These calculated values have been blurred a little, so none is exact

HfSiO4 in I41/amd, nearest-neighbor pair of F on the O site and a F_O substitution | approximate HSE06 (remark: F_O–F_O(0) has rearranged away from the named sites; the host may rearrange around F_O–F_O(0)) | ε(+2/0) − E_V: 4.05 eV
zincite (ZnO), Si_Zn-H_i complex | approximate HSE06 | binding energy with the Fermi level at the valence band's top: -0.95 eV
SiGe, ordered as zinc blende (the real alloy is random), nearest-neighbor pair of a V_Si vacancy and a vacancy on the Si site | approximate HSE06 (remark: v_Si–v_Si(0) can rearrange into a lower defect; v_Si–v_Si can rearrange into a lower defect) | equilibrium binding energy at mid-gap: 0.5 eV
monoclinic ZrO2, Ta atom occupying a Zr site beside Ge substituting for Zr | approximate HSE06 (remark: some electrons of Ge_Zr–Ta_Zr(-2) may be the host's own) | energy of the -1/-2 transition below the conduction band bottom: 0.2 eV
cubic Sc2O3 in Ia-3, substitutional Mg on the Sc site as a nearest neighbour of the Zr-on-Sc substitution | approximate HSE06 | +1/0 level, VBM-referenced: -0.06 eV
diamond cubic Si in Fd-3m, In on Si's site next to Pt on Si's site | approximate HSE06 | binding energy (positive if they attract) (In_Si(-1) + Pt_Si(0) → In_Si–Pt_Si(-1)): 1.23 eV
c-In2O3, Mo on In's site next to interstitial H | approximate HSE06 | energy lowering upon pairing, Mo_In(+1) + H_i(+1) → Mo_In–H_i(+2): 0.04 eV
α-quartz SiO2 in P3221, B on Si's site next to interstitial Na | approximate HSE06 | binding energy (positive if they attract) (between neutral defects): 7.23 eV